Machine-learning estimates, not calculations

monoclinic ZnGaInO<sub>4</sub> [P2/m], complex formed by an Y-for-Ga substitution and a Fe-for-In substitution (Y<sub>Ga</sub>–Fe<sub>In</sub>), ordered alloy / ML-hybrid DFT (HSE06) / binding energy (positive if they attract) (Fe_In(-1) + Y_Ga(0) → Fe_In–Y_Ga(-1)) 0.16 eV
bixbyite In2O3 [Ia-3], Cd on In's site next to interstitial Na / ML-predicted hybrid DFT (HSE06) / binding energy (positive if they attract) (Fermi level at mid-gap) 0.63 eV
GaN, complex formed by the N self-interstitial and the Mn interstitial (N<sub>i</sub>–Mn<sub>i</sub>) / surrogate hybrid DFT (HSE06) / binding energy (positive if they attract) (Fermi level at mid-gap) 1.41 eV
alpha-quartz SiO<sub>2</sub>, complex formed by a S-for-O substitution and a Hf-for-Si substitution (S<sub>O</sub>–Hf<sub>Si</sub>) / surrogate hybrid DFT (HSE06) / binding energy (positive if they attract) (Hf_Si(-1) + S_O(0) + e⁻ → Hf_Si–S_O(-2)) 1.11 eV